Surrogate-model predictions (not simulated directly):

Formula  Symmetry  Theory  Remark  Minimum lattice thermal conductivity [W/(m K)]
PtZn3  Cmcm  ML-r2SCAN  probably metallic, and in good metals electrons carry most of the heat  0.774
VNb4Cu4Si4  I4/m, no. 87  ML-r2SCAN  probably metallic, and in good metals electrons carry most of the heat  1.41
Ti3Ir2CuGa2Ge  Amm2  ML-r2SCAN  probably metallic, and in good metals electrons carry most of the heat  1.05
Ce2Ta2In2AgB  P3m1  ML-r2SCAN  probably metallic, and in good metals electrons carry most of the heat  0.584
MnC2O4·3H2O  Pcca  ML-r2SCAN+U  -  1.22
La4As2Te2Se  C2/m, no. 12  ML-r2SCAN+rVV10  -  0.455
BaCr3Sb4  P3m1, no. 156  ML-r2SCAN  probably metallic, and in good metals electrons carry most of the heat  0.471
Mg2NbAl4Ag4Pd6  R3m, no. 160  ML-r2SCAN  probably metallic, and in good metals electrons carry most of the heat  0.810
Ta4Mn3Ru  P4/mmm, no. 123  ML-r2SCAN  probably metallic, and in good metals electrons carry most of the heat  1.06
AgZn2InS4  I-42m, no. 121  ML-r2SCAN  -  0.653
Ba2Ni7  R-3m, no. 166  ML-r2SCAN  probably metallic, and in good metals electrons carry most of the heat  0.677
Ca4ScO4N  P-1, no. 2  ML-r2SCAN  -  1.74
Cd2SnSiAs4  I-4, no. 82  ML-r2SCAN+rVV10  -  0.572
Ti3V2Ga3  Immm, no. 71  ML-r2SCAN  probably metallic, and in good metals electrons carry most of the heat  1.07
Ca42LuIn21Ag7Ru2  P2_1/m, no. 11  ML-r2SCAN  probably metallic, and in good metals electrons carry most of the heat  0.481
Sc2PdPtZn4  Amm2  ML-r2SCAN  probably metallic, and in good metals electrons carry most of the heat  0.703
Rb2GeSi3O9  P6_3/m, no. 176  ML-r2SCAN  -  1.46
Ba4AgPN2  Amm2, no. 38  ML-r2SCAN  -  0.422
SrNiSn2O6  C2/c, no. 15  ML-r2SCAN+U  -  1.05
Pt2Ca2Ag  I4/mmm  ML-r2SCAN  probably metallic, and in good metals electrons carry most of the heat  0.526
Sr2LaN2I  P2_1/m, no. 11  ML-r2SCAN  -  0.506
Ta4Fe3Ru  P4/mmm, no. 123  ML-r2SCAN  probably metallic, and in good metals electrons carry most of the heat  0.91
Mg2Mo3Si  Cmmm, no. 65  ML-r2SCAN  probably metallic, and in good metals electrons carry most of the heat  1.11
Ca2AlSbO6  P2_1/c, no. 14  ML-r2SCAN  -  1.98